In place of calculations or measurements, all entries below give a machine-learned model's estimate of what the named method would yield. Some random noise has been added.

[estimated DFT-HSE06] The binding energy (positive if they attract) (between neutral defects) for the complex formed by the iron interstitial and tungsten at the aluminum position in alpha-Al2O3 (R-3c) is 1.0 eV.
Estimated r2SCAN+rVV10 relaxed separation work (lower of the values for leaving the impurity on the film or on the substrate) for an overlayer of CuPd (110) on vanadium nitride (001) with 11.9 atoms/nm² of Cl at the buried interface (remark: this method has passed no lab check, and failed one on pairs that react): about 1.34 J/m^2.
With the estimated DFT-r2SCAN functional, the segregation energy (negative when the best interface site is more stable than a site inside the semiconductor) for a single N atom replacing Si at the interface between MoNi4 and silicon (111) (remark: an idealized interface) works out to about -1.9 eV.
Based on estimated DFT-HSE06, the E_b (neutral defects, > 0 is attractive) for Ta in an interstitial position complexed with a S-for-As substitution in CuAu-type GaInAs2 (ordered alloy structure) is estimated at -0.12 eV.
System: a Sb vacancy complexed with Sb-site Si in zinc blende GaSb; functional: estimated DFT-HSE06; binding energy of the complex (neutral defects, positive if bound): 0.52 eV.
This section concerns the niobium (110)/SrO-terminated strontium titanate (001) stack with an amount of Mg equivalent to 0.80 ML between the layers (remark: this method failed a lab check: a work of adhesion's change between two substrates), whose film-substrate work of separation (including relaxation, with the impurity remaining on the surface where it is more stable) in estimated r2SCAN+rVV10 is about 1.21 J/m^2.
Within the estimated r2SCAN+rVV10 approximation, the work of separation for a layer of platinum (001) on a substrate of ruthenium dioxide (110) with Al at an areal density of 12.2 nm^-2 sandwiched between them (remark: this method has passed no lab check, and failed one on pairs that react) takes the value 4.4 J/m^2.
The estimated DFT-r2SCAN functional places the segregation energy (energy change on moving the dopant from inside the semiconductor to its most stable interface site) for an extra Al atom between lattice sites at the copper/SiGe (110) interface (remark: an idealized interface) at -3.14 eV.
Our estimated DFT-HSE06 estimate of the cluster binding energy (isolated neutral vacancy and dopants minus the neutral cluster) for the Sn2ZnV cluster in diamond-cubic Ge (Fd-3m) is 2.3 eV.
